Rough figures, taken from calculations and perturbed at random.

For Fm-3m Cu(111) on P42/mnm MgF2(110) (remark: this method failed a lab check: a barrier's change between two metals on one substrate), approximate r2SCAN+rVV10 with HSE06 band edges gives the Schottky barrier to the valence band as about 6.72 eV.
The short answer is that the approximate r2SCAN+rVV10 with HSE06 band edges Schottky barrier to the valence band for ML PtSe2 in contact with Hf (10-10) (remark: the sheet didn't stay whole; this method failed a lab check: a barrier's change between two contacts, against spectra) is 0.17 eV.
In this work, the Schottky barrier to the valence band for Hf5Si3 (0001)/InSe (0001) [P6_3/mmc] (remark: this method failed a lab check: a barrier's change between two metals on one substrate) at the approximate r2SCAN+rVV10 with HSE06 band edges level is about 0.88 eV.
Estimated Schottky barrier to the valence band for crystalline IrNi on amorphous Al2O3 with 4.5 O/nm² between them (remark: a learned potential made the glass; doubtful) (approximate r2SCAN with HSE06 band edges): 2.17 eV.
